Machine-learning estimates, not calculations

crystal  space group  case  theory  remark  result
quartz (SiO$_2$)  P3$_2$21  As–Y defect pair ($\mathrm{As_{O}}$–$\mathrm{Y_{Si}}$)  ML-estimated HSE06  -  binding energy E$_b$ for Fermi energy at mid-gap (positive = bound) 1.49 eV
β-Ga$_2$O$_3$  -  O–P defect pair ($\mathrm{O_{Ga}}$–$\mathrm{P_{Ga}}$)  estimated HSE06  -  binding energy E$_b$ for ($\mathrm{O_{Ga}}$-$\mathrm{P_{Ga}}$)$^{-}$ formed from $\mathrm{O_{Ga}}^{-}$ + $\mathrm{P_{Ga}}^{0}$ (positive = bound) 2.06 eV
rutile TiO$_2$  -  Se–N defect pair ($\mathrm{Se_{O}}$–$\mathrm{N_{i}}$)  ML-predicted HSE06  -  binding energy E$_b$ for ($\mathrm{Se_{O}}$-$\mathrm{N_{i}}$)$^{0}$ formed from $\mathrm{Se_{O}}^{0}$ + $\mathrm{N_{i}}^{0}$ (positive = bound) -0.06 eV
monoclinic HfO2  P21/c  interstitial Li next to interstitial Mn  surrogate HSE06  shallow levels aren't counted  (0/-) acceptor level below the conduction band 0.24 eV
cubic AlAs  F$\bar{4}$3m  $\mathrm{Ni_{i}}$ migration, zinc-blende, +1 charge state  ML-predicted HSE06  -  migration barrier 0.33 eV
monoclinic ordered Hf$_{0.5}$Zr$_{0.5}$O$_2$  Pc  Ga–Li defect pair ($\mathrm{Ga_{Zr}}$–$\mathrm{Li_{i}}$), ordered arrangement of the alloy atoms  estimated HSE06  -  binding energy E$_b$ for ($\mathrm{Ga_{Zr}}$-$\mathrm{Li_{i}}$)$^{2-}$ formed from $\mathrm{Ga_{Zr}}^{-}$ + $\mathrm{Li_{i}}^{-}$ (positive = bound) 0.94 eV
wurtzite GaN  P6$_3$mc  interstitial C complexed with interstitial vanadium  ML-estimated HSE06  -  binding energy E$_b$ for ($\mathrm{C_{i}}$-$\mathrm{vanadium_{i}}$)$^{3+}$ formed from $\mathrm{C_{i}}^{+}$ + $\mathrm{vanadium_{i}}^{2+}$ (positive = bound) 0.64 eV
ZrSiO4  I41/amd  C on Si's site next to Nb on Si's site  surrogate HSE06  -  binding energy E$_b$ for Fermi energy at mid-gap (positive = bound) 0.34 eV
2H-MoS2  P63/mmc  Ti on Mo's site next to interstitial Cu  ML-predicted HSE06  -  binding energy E$_b$ for ($\mathrm{Ti_{Mo}}$-$\mathrm{Cu_{i}}$)$^{-}$ formed from $\mathrm{Ti_{Mo}}^{2-}$ + $\mathrm{Cu_{i}}^{+}$ (positive = bound) 1.11 eV
A-La$_2$O$_3$  -  Li–Na defect pair ($\mathrm{Li_{La}}$–$\mathrm{Na_{La}}$)  ML-estimated HSE06  shallow levels aren't counted  (0/2-) transition level above the valence band 1.33 eV
corundum (Al$_2$O$_3$)  -  Nb-for-Al substitution complexed with interstitial vanadium  surrogate HSE06  shallow levels aren't counted  (2-/3-) triple acceptor level below the conduction band 0.11 eV
hafnon (HfSiO$_4$)  -  As–Sn defect pair ($\mathrm{As_{O}}$–$\mathrm{Sn_{Si}}$)  ML-estimated HSE06  -  binding energy E$_b$ for ($\mathrm{As_{O}}$-$\mathrm{Sn_{Si}}$)$^{2+}$ formed from $\mathrm{As_{O}}^{2+}$ + $\mathrm{Sn_{Si}}^{0}$ (positive = bound) 0.97 eV
4H-SiC  -  Be–P defect pair ($\mathrm{Be_{C}}$–$\mathrm{P_{Si}}$)  ML-HSE06  -  binding energy E$_b$ for ($\mathrm{Be_{C}}$-$\mathrm{P_{Si}}$)$^{+}$ formed from $\mathrm{Be_{C}}^{0}$ + $\mathrm{P_{Si}}^{+}$ (positive = bound) 1.21 eV
wurtzite AlN  P63mc  As on Al's site next to Ge on Al's site  estimated HSE06  -  binding energy E$_b$ for ($\mathrm{As_{Al}}$-$\mathrm{Ge_{Al}}$)$^{-}$ formed from $\mathrm{As_{Al}}^{0}$ + $\mathrm{Ge_{Al}}^{-}$ (positive = bound) 0.93 eV
zinc-blende InP  F-43m  Li on In's site next to O on P's site  estimated HSE06  -  binding energy E$_b$ for Fermi energy at mid-gap (positive = bound) 1.41 eV
rutile SnO2  P42/mnm  Ga on Sn's site next to Si on Sn's site  ML-HSE06  -  binding energy E$_b$ for ($\mathrm{Ga_{Sn}}$-$\mathrm{Si_{Sn}}$)$^{+}$ formed from $\mathrm{Ga_{Sn}}^{0}$ + $\mathrm{Si_{Sn}}^{+}$ (positive = bound) 0.63 eV